Surrogate-model predictions for possibly hypothetical materials:

cubic TaN (100)/Ba4Sb2O (001) contact
functional: ML-r2SCAN+rVV10 with HSE06 band edges
remark: this method failed a lab check
Schottky barrier to the conduction band: -0.05 eV

Ta5Ge3 (211)/Cd2GeAs4 (100) contact
functional: ML-r2SCAN+rVV10 with HSE06 band edges
remark: this method failed a lab check
Schottky barrier to the conduction band: 0.50 eV